Approximate values: calculated results with some random noise added.

Based on approximate hybrid DFT (HSE06), the metastable (7+/6+) thermodynamic transition level above the valence band edge for a nitrogen atom occupying an oxygen lattice site paired with a tungsten atom occupying an indium lattice site in InGaZnO4 (IGZO) (P2/m, ordered alloy phase) (remark: N_O–W_In(+7) has rearranged away from the named sites; N_O–W_In(+7) may not be converged) is estimated at 0.3 eV.
Within approximate DFT (r2SCAN), the complex binding energy for (Hf(Al)–O(i))′ formed from Hf(Al)^{•} + O(i)′′ (isolated defects minus complex) for Hf on Al's site next to interstitial O in alpha-Al2O3 (R-3c) comes to about 2.17 eV.
Q: What is the approximate hybrid DFT (HSE06) complex binding energy for neutral pair from neutral constituents (isolated defects minus complex) for a lanthanum atom occupying a calcium lattice site paired with a fluorine self-interstitial in alpha-calcium fluoride? A: 7.18 eV.
Our approximate hybrid DFT (HSE06) estimate of the (0/−) thermodynamic transition level above the valence band edge for a lanthanum atom occupying a hafnium lattice site paired with a strontium atom occupying a hafnium lattice site in monoclinic hafnium oxide (P2_1/c) (remark: the host may rearrange around La_Hf–Sr_Hf(0); the host may rearrange around La_Hf–Sr_Hf(-1)) is about 0.6 eV.
If you need the Ev(ThOTe) - Ev(ZnP2) for P4/nmm ThOTe(001) on P43212 ZnP2(001), approximate r2SCAN+rVV10 with HSE06 band edges gives -0.65 eV.
The value we adopt for the approximate DFT (r2SCAN) energy barrier for migration within the (0 0 1) plane of interstitial manganese diffusion in ordered zincblende InGaAs2 (P-4m2, q = +2, unpaired electrons: 5) is about 0.24 eV.
For a system consisting of a sulfur atom occupying a phosphorus lattice site paired with a sulfur atom occupying a phosphorus lattice site in zincblende indium phosphide, the approximate hybrid DFT (HSE06) complex binding energy for neutral pair from neutral constituents (isolated defects minus complex) is -0.39 eV.
The predicted upper bound to the energy barrier for migration in three dimensions for interstitial potassium diffusion in wurtzite aluminum nitride (P6_3mc, q = +1) (remark: r2SCAN's barrier changed by +0.34 eV from the smaller supercell to the larger, so it may not be converged in the cell's size), using approximate DFT (r2SCAN), is 2.8 eV.
The segregation energy from bulk Si that approximate DFT (r2SCAN) assigns to aluminum substituted for germanium or silicon at the interface of Si0.5Ge0.5 grown on Si(001) (0.84·10¹⁴ at./cm²) (remark: the alloy is an ordered stand-in) is -0.31 eV.
The metastable (+/0) thermodynamic transition level above the valence band edge obtained with approximate DFT (r2SCAN) for a boron atom occupying a beryllium lattice site in wurtzite beryllium oxide is about 7.02 eV.
With approximate r2SCAN+rVV10, the separation work for a film of Pm-3m NiAl (110) on Amm2 BaTiO3 (010) (remark: this method failed a lab check: work of separation) is about 1.2 J/m^2.
